| Crystal | Space group | System | Theory | Migration barrier [eV] |
|---|---|---|---|---|
| orthorhombic ZnCuAgGeSe$_4$ | C222$_1$, No. 20 | copper diffusion via vacancies, path: the easiest | ML-r2SCAN+rVV10 on a learned potential's paths | 0.94 |
| VNi2W | P212121 | V migration by the interstitial mechanism, path: the easiest | ML-r2SCAN on a learned potential's paths | 0.50 |
| tetragonal MgH$_2$ (magnesium hydride) | P4$_2$/mnm, No. 136 | magnesium diffusion via vacancies, ion charge: 2, path: the easiest | ML-HSE06 on a learned potential's paths | 0.99 |
| trigonal SrCu$_2$S$_2$ (strontium copper sulfide) | P$\bar{3}$m1, No. 164 | sulfur diffusion via vacancies, ion charge: -2, path: the easiest | ML-r2SCAN+rVV10 on a learned potential's paths | 1.19 |
| orthorhombic intermetallic Mn$_5$FeIr$_3$ | Cmcm, No. 63 | iridium diffusion via vacancies, path: the easiest | ML-r2SCAN on a learned potential's paths | 2.37 |
| rhombohedral Li$_3$Sc$_3$TiS$_8$ (lithium scandium titanium sulfide) | R$\bar{3}$m, No. 166 | lithium diffusing interstitially, ion charge: 1, path: the easiest | ML-HSE06 on a learned potential's paths | 0.56 |
| CdPb3Se4 | P-43m | Se migration by the interstitial mechanism, path: the easiest | ML-r2SCAN on a learned potential's paths | 0.45 |
| hexagonal intermetallic YMg$_2$ | P6$_3$/mmc, No. 194 | magnesium diffusion via vacancies, ion charge: -2, path: the easiest | ML-r2SCAN+rVV10 on a learned potential's paths | 0.45 |
| orthorhombic Sc$_2$Rh$_3$Si$_5$ (scandium rhodium silicide) | Ibam, No. 72 | rhodium diffusion via vacancies, path: the easiest | ML-r2SCAN on a learned potential's paths | 2.09 |
| trigonal NiZrSnO$_6$ (nickel zirconium tin oxide) | P321, No. 150 | oxygen diffusion via vacancies, path: the easiest | ML-r2SCAN on a learned potential's paths | 1.22 |
| cubic SrO (strontium oxide) | Fm$\bar{3}$m, No. 225 | strontium diffusing interstitially, ion charge: 2, path: the easiest | ML-HSE06 on a learned potential's paths | 0.54 |
| tetragonal CuInSe$_2$ (copper indium selenide) | I$\bar{4}$2d, No. 122 | copper diffusing interstitially, ion charge: 1, path: the easiest | ML-HSE06 on a learned potential's paths | 0.15 |
| orthorhombic Sr$_2$GaO$_4$ (strontium gallium oxide) | P2$_1$2$_1$2, No. 18 | oxygen diffusion via vacancies, path: the easiest | ML-r2SCAN on a learned potential's paths | 0.72 |
| monoclinic MgV$_2$O$_6$ (magnesium vanadium oxide) | C2/m, No. 12 | oxygen diffusion via vacancies, ion charge: -2, path: the easiest | ML-r2SCAN on a learned potential's paths | 0.37 |
| triclinic Cs$_2$MgS$_3$ (cesium magnesium sulfide) | P$\bar{1}$, No. 2 | cesium diffusing interstitially, ion charge: 2, path: the easiest | ML-r2SCAN on a learned potential's paths | 0.20 |
| tetragonal BaGe$_2$ (barium germanide) | I4/mmm, No. 139 | barium diffusion via vacancies, ion charge: 2, path: the easiest | ML-r2SCAN on a learned potential's paths | 0.91 |
| orthorhombic intermetallic Ni$_5$Rh$_6$Zn | Immm, No. 71 | rhodium diffusion via vacancies, path: the easiest | ML-r2SCAN on a learned potential's paths | 1.56 |
| pyrochlore Lu$_2$Sn$_2$O$_7$ | - | lutetium diffusion via vacancies, ion charge: 3, path: the easiest | ML-r2SCAN on a learned potential's paths | 2.64 |
| Al2AsP | P-4m2 | Al migration by the vacancy mechanism, charge: 3, path: the easiest | ML-HSE06 on a learned potential's paths | 1.67 |
| rhombohedral AgBO$_2$ | R$\bar{3}$m, No. 166 | silver diffusion via vacancies, ion charge: 1, path: the easiest | ML-r2SCAN on a learned potential's paths | 0.31 |
| fergusonite GdNbO$_4$ | - | oxygen diffusion via vacancies, ion charge: -2, path: the easiest | ML-HSE06 on a learned potential's paths | 0.57 |
| tetragonal intermetallic Cs$_2$InBi | I4$_1$cd, No. 110 | cesium diffusing interstitially, ion charge: 3, path: the easiest | ML-r2SCAN+rVV10 on a learned potential's paths | 0.11 |
| MoO(OH) | Pnma | Mo migration by the vacancy mechanism, charge: 2, path: the easiest | ML-r2SCAN+U on a learned potential's paths | 2.23 |
| monoclinic La$_7$Y$_7$Hf$_3$Ge$_7$O$_4$ | P2/m, No. 10 | oxygen diffusion via vacancies, path: the easiest | ML-r2SCAN on a learned potential's paths | 2.39 |
| cubic NaFe$_5$O$_8$ (sodium iron oxide) | P4$_3$32, No. 212 | sodium diffusing interstitially, ion charge: 3, path: the easiest | ML-HSE06 on a learned potential's paths | 0.40 |
| triclinic Ca$_3$Al$_4$CdSnAs$_8$ | P$\bar{1}$, No. 2 | arsenic diffusion via vacancies, path: the easiest | ML-HSE06 on a learned potential's paths | 0.91 |
| monoclinic BaSrFe$_4$Ge$_2$O$_{12}$ | P2$_1$/c, No. 14 | oxygen diffusion via vacancies, ion charge: -2, path: the easiest | ML-HSE06 on a learned potential's paths | 0.79 |
| tetragonal Ti$_2$Zn$_3$O$_3$ (titanium zinc oxide) | P4/m, No. 83 | oxygen diffusion via vacancies, ion charge: -2, path: the easiest | ML-HSE06 on a learned potential's paths | 1.54 |
| CaAl2O(InO3)2 | R-3c | Ca migration by the vacancy mechanism, charge: 2, path: the easiest | ML-HSE06 on a learned potential's paths | 3.27 |
| triclinic NaLiC$_2$O$_4$·8H$_2$O | P$\bar{1}$, No. 2 | oxygen diffusion via vacancies, ion charge: -2, path: the easiest | ML-HSE06 on a learned potential's paths | 0.76 |
| MgCN2 | I-42d | Mg migration by the interstitial mechanism, charge: 2, path: the easiest | ML-HSE06 on a learned potential's paths | 0.36 |
| cubic HgMg$_3$Se$_4$ (mercury magnesium selenide) | P$\bar{4}$3m, No. 215 | magnesium diffusing interstitially, ion charge: 2, path: the easiest | ML-HSE06 on a learned potential's paths | 0.92 |